Estimates from a network trained on simulations for known or invented materials

Cs2F5Zn (space group P4/mmm) by ML-DFT (r2SCAN) -> hole mass 2.42 m_e
CaO6RhSr2 (space group Fm-3m) by ML-r2SCAN, averaged at 300 K, over all directions -> mean hole mass 2.22 mₑ
AgF8GaSr2 (space group C2/m) by ML-DFT (r2SCAN) -> hole mass 11.5 m_e
GeO6Sr4 (space group R-3c) by ML-DFT (r2SCAN) -> hole mass 2.91 m_e